Estimates for ideal, clean interfaces

At the ML-r²SCAN+rVV10 level, P-3m1 PdTe2(0001) on P4/mmm K2PdCl4(100) (remark: this method failed a lab check: work of separation) shows a work of separation of 0.16 J/m².

According to ML-r²SCAN+rVV10, hafnium disilicide (021) deposited on zirconium disilicide (010) has a work of separation of 2.99 J/m².

At the ML-r²SCAN+rVV10 level, P42/mnm MgTa2O6(101) on P2/c InNbO4(010) shows a work of separation of 1.12 J/m².

At the ML-r²SCAN+rVV10 level, I4/mmm NbGa3(101) on Pnma CaSc2O4(100) (remark: this method failed a lab check: work of separation) shows a work of separation of 0.91 J/m².